These calculated values have been blurred a little, so none is exact.

With the approximate r2SCAN functional, the unrelaxed work of separation for the Al2O3–crystalline Ti3TaC4 interface, with 7 interfacial O atoms per nm² (remark: a learned potential made the glass) works out to 1.4 J/m².
Note on Ir3In on amorphous ZrO2 (remark: a learned potential made the glass): unrelaxed work of separation with approximate r2SCAN is about 1.29 J/m².
For the ZrO2–crystalline Ti3AlN4 interface, with 4.5 interfacial O atoms per nm² (remark: a learned potential made the glass), the unrelaxed work of separation expected from approximate r2SCAN is 4.50 J/m².
If you need the unrelaxed work of separation for crystalline Pd3Ir on amorphous Al2O3 with 4.5 O/nm² between them (remark: a learned potential made the glass), approximate r2SCAN gives 1.29 J/m².
System: the ZrO2–Co3Fe interface (remark: a learned potential made the glass); functional: approximate r2SCAN; unrelaxed work of separation: about 2.41 J/m².
